ML-r²SCAN with HSE06 band edges predicts that NbC on Si(110), with segregated Li (remark: this method failed a lab check) has a Schottky barrier to the conduction band of 0.31 eV.

ML-r²SCAN with HSE06 band edges gives the tungsten monoboride–β-Ga2O3 (100) interface (remark: this method failed a lab check) a Schottky barrier to the conduction band of 0.36 eV.

ML-r²SCAN with HSE06 band edges gives AuGa on α-Ga2O3(0001) (remark: this method failed a lab check) a Schottky barrier to the conduction band of 1.01 eV.

ML-r²SCAN with HSE06 band edges predicts that the ZrW2–gallium antimonide (001) interface (remark: this method failed a lab check) has a Schottky barrier to the conduction band of 0.35 eV.

ML-r²SCAN with HSE06 band edges gives the YRh5–β-Ga2O3 (010) interface (remark: this method failed a lab check) a Schottky barrier to the conduction band of 0.48 eV.

ML-r²SCAN with HSE06 band edges gives the VNi2–silicon (111) interface, with interfacial F (remark: this method failed a lab check) a Schottky barrier to the conduction band of 0.56 eV.

ML-r²SCAN with HSE06 band edges predicts that the tantalum monoboride–gallium nitride (10-10) interface (remark: this method failed a lab check) has a Schottky barrier to the conduction band of 0.81 eV.

ML-r²SCAN with HSE06 band edges gives the nitinol–H-terminated diamond (111) interface (remark: this method failed a lab check) a Schottky barrier to the conduction band of 4.44 eV.

ML-r²SCAN with HSE06 band edges gives the zirconium carbide–4H-SiC (000-1) interface (remark: this method failed a lab check) a Schottky barrier to the conduction band of 1.77 eV.

ML-r²SCAN with HSE06 band edges predicts that the Er5Si3–silicon (111) interface, with interfacial N (remark: this method failed a lab check; 4f levels left out) has a Schottky barrier to the conduction band of 0.33 eV.

ML-r²SCAN with HSE06 band edges predicts that HfSi2 on 6H-SiC(0001) (remark: this method failed a lab check) has a Schottky barrier to the conduction band of 1.01 eV.

ML-r²SCAN with HSE06 band edges gives the ditantalum silicide–AlGaAs2 (110) interface (remark: this method failed a lab check) a Schottky barrier to the conduction band of 0.74 eV.

ML-r²SCAN with HSE06 band edges gives Mo3Ge on AlGaN2(10-10) (remark: this method failed a lab check) a Schottky barrier to the conduction band of 1.79 eV.

ML-r²SCAN with HSE06 band edges predicts that the Pt2Te3–6H-SiC (000-1) interface (remark: this method failed a lab check) has a Schottky barrier to the conduction band of 1.30 eV.

ML-r²SCAN with HSE06 band edges gives the tantalum monoboride–aluminum phosphide (110) interface (remark: this method failed a lab check) a Schottky barrier to the conduction band of 0.64 eV.

ML-r²SCAN with HSE06 band edges predicts that the MoNi4–silicon (110) interface, with interfacial Bi (remark: this method failed a lab check) has a Schottky barrier to the conduction band of 0.46 eV.